ML estimates:

ML-r2SCAN meta-GGA run on Tl in W at 450 K finished: segregation free energy at grain boundaries (ΔF_seg) = -1.90 eV
ML-r2SCAN meta-GGA run on H solute in Pd at 500 K finished: segregation free energy at grain boundaries (ΔF_seg) = -0.13 eV
ML-r2SCAN meta-GGA run on H solute in Ti at 900 K finished: segregation free energy at grain boundaries (ΔF_seg) = 0.01 eV
ML-r2SCAN meta-GGA run on Pd in Al at 400 K finished: segregation free energy at grain boundaries (ΔF_seg) = -0.40 eV
ML-r2SCAN meta-GGA run on Hf solute in Al at 700 K finished: segregation free energy at grain boundaries (ΔF_seg) = -0.33 eV
ML-r2SCAN meta-GGA run on Tl solute in Cu at 450 K finished: segregation free energy at grain boundaries (ΔF_seg) = -0.76 eV
ML-r2SCAN meta-GGA run on Y solute in Cu at 550 K finished: segregation free energy at grain boundaries (ΔF_seg) = -1.45 eV
ML-r2SCAN meta-GGA run on Sb solute in Cu at 800 K finished: segregation free energy at grain boundaries (ΔF_seg) = -0.71 eV
ML-r2SCAN meta-GGA run on La solute in Ni at 550 K finished: segregation free energy at grain boundaries (ΔF_seg) = -2.20 eV
ML-r2SCAN meta-GGA run on V solute in Pt at 550 K finished: segregation free energy at grain boundaries (ΔF_seg) = 0.00 eV
ML-r2SCAN meta-GGA run on La in Ru at 600 K finished: segregation free energy at grain boundaries (ΔF_seg) = -1.61 eV
ML-r2SCAN meta-GGA run on Ir solute in Ti at 500 K finished: segregation free energy at grain boundaries (ΔF_seg) = -0.53 eV